Estimates, from a fitted model

Each compound, then its ML-estimated fundamental gap [electron-volts]
Cs2Sn0.97In0.04I5.96: 1.2
Eu0.9Ba0.1Mg2Bi2: 0.29
Cs2TaTeH8F5: 3.0
SbSeCl: 2.0
Zn(PO2)2: 5.3
Sr2Ti3P4N12: 2.5
NaCdV3H8O13 (P-1): 3.1
Cs2SnI5.83Br0.17: 1.3
Dy5As2Se9H3: 1.6
GaAl(BO3)2: 6.8
GaP0.34Sb0.66: 1.1
RbYO2: 5.6
Tl(RbS)2: 2.2
GeS0.3Se0.7: 1.3
AgSb(PSe3)2: 1.7
Er1.95Ca0.05S3 (R-3m): 2.8
Ni0.98Co0.02Se2: 0.33
Zr0.7Ti0.3S3: 1.5
Al0.27Ga0.73P: 2.3
K3HSe: 3.5
RbZn2B2.1Fe0.9O7: 2.7
CuSb0.99Bi0.01S2 (Pnma): 1.4
La2VSnS6: 0.8
B0.92Br0.08N: 5.1
ZnTe0.08S0.92: 3.3
Rb2SnBr5.7I0.3: 2.5
Hg3O2Br1.6Cl0.4 (Imma): 2.2
Ca0.8Mn0.2S: 3.1
Yb2Nb2As2O11: 3.2
VTb(SO4)2: 2.7
InAs0.51Sb0.49: 0.13
Cu2ZnSn0.52Ge0.48S4: 1.8